Machine-learning estimates, not calculations

When Sc on Hf's site next to interstitial Mn in monoclinic HfO2 (P21/c) is calculated with surrogate HSE (remark: shallow levels aren't counted), the transition level above valence band (+2/+1) is 2.26 eV.